Q: What does ML-r²SCAN+U shifted to the HSE06 gap give for Pb₂NiO₃ in Pmmn?
A: The Δn (long-wavelength limit) is 0.167.